Approximate values: calculated results with some random noise added.

The approximate DFT (r2SCAN) functional places the segregation energy (from the interior of Ge) for Se replacing Ge or Si at the interface between Ge and the Si(110) substrate (areal density 0.8 × 10¹⁴ cm⁻²) at 0.13 eV.
Using approximate hybrid DFT (HSE06), we find that the segregation energy (from the interior of GaAs) for a substitutional Sn impurity (Al or Ga site) at the AlAs/GaAs(001) interface (areal density 1.56 × 10¹⁴ cm⁻²) is about 0.00 eV.
System: GaAs on Ge(001) with Se incorporated on Ge sites at the interface (areal density 1.55 × 10¹⁴ cm⁻²); functional: approximate DFT (r2SCAN); segregation energy (from the interior of Ge): -0.4 eV.
Property: segregation energy (from the interior of Si); system: In in place of Ge or Si at the interface of Si on Si0.75Ge0.25(001) (0.83×10¹⁴ per cm²) (remark: the alloy is an ordered stand-in); approximate DFT (r2SCAN) value: -0.1 eV.
Turning to C in place of Ge or Si at the interface of Si0.75Ge0.25 on Si(110) (1.19×10¹⁴ per cm²) (remark: the alloy is an ordered stand-in), the approximate hybrid DFT (HSE06) segregation energy (from the interior of Si0.75Ge0.25) amounts to 0.0 eV.
Evaluating the segregation energy (from the interior of GaN) for a substitutional Sc impurity (Al or Ga site) at the Al₀.₂₅Ga₀.₇₅N/GaN(0001) interface (areal density 0.95 × 10¹⁴ cm⁻²) with approximate DFT (r2SCAN) gives about -0.06 eV.
The segregation energy (from the interior of In0.5Al0.5P) for Mn in place of Al, Ga or In at the interface of In0.5Al0.5P on In0.5Ga0.5P(001) (1.55×10¹⁴ per cm²), according to approximate hybrid DFT (HSE06), is -0.04 eV.
The predicted segregation energy (from the interior of Si0.75Ge0.25) for the Si₀.₇₅Ge₀.₂₅/Si(110) heterojunction with O incorporated interstitially at the interface (areal density 1.19 × 10¹⁴ cm⁻²) (remark: the alloy is an ordered stand-in), using approximate DFT (r2SCAN), is about 0.02 eV.
Within approximate DFT (r2SCAN), the segregation energy (from the interior of Si) for P replacing Ge or Si at the interface between Ge and the Si(110) substrate (areal density 1.59 × 10¹⁴ cm⁻²) comes to about 0.0 eV.
When Tl replacing Ge or Si at the interface between Ge and the Si(110) substrate (areal density 1.59 × 10¹⁴ cm⁻²) is treated with approximate DFT (r2SCAN), the segregation energy (from the interior of Si) is about -0.26 eV.
For the Si₀.₅Ge₀.₅/Ge(001) heterojunction with F incorporated interstitially at the interface (areal density 1.55 × 10¹⁴ cm⁻²) (remark: the alloy is an ordered stand-in), the segregation energy (from the interior of Ge) expected from approximate DFT (r2SCAN) is about -0.26 eV.
Applied to P replacing Ge or Si at the interface between Ge and the Si(110) substrate (areal density 1.59 × 10¹⁴ cm⁻²), approximate DFT (r2SCAN) gives the segregation energy (from the interior of Ge) as -0.06 eV.
The value we adopt for the approximate hybrid DFT (HSE06) segregation energy (from the interior of Si0.5Ge0.5) of indium occupying Ge or Si lattice sites at the interface of Si₀.₅Ge₀.₅ on (001)-oriented silicon (areal density 1.69 × 10¹⁴ cm⁻²) (remark: the alloy is an ordered stand-in) is 0.10 eV.
The approximate DFT (r2SCAN) value of the segregation energy (from the interior of Si0.5Ge0.5) for magnesium occupying Ge or Si lattice sites at the interface of Si₀.₅Ge₀.₅ on (111)-oriented silicon (areal density 1.95 × 10¹⁴ cm⁻²) (remark: the alloy is an ordered stand-in) is about -0.01 eV.
Entry for B in place of Ge or Si at the interface of Ge on Si(001) (1.69×10¹⁴ per cm²): approximate DFT (r2SCAN) segregation energy (from the interior of Ge) = 0.04 eV.
The table lists the approximate DFT (r2SCAN) segregation energy (from the interior of Si) for F as an interstitial at the interface of Si0.5Ge0.5 on Si(111) (1.95×10¹⁴ per cm²) (remark: the alloy is an ordered stand-in) as about 0.0 eV.
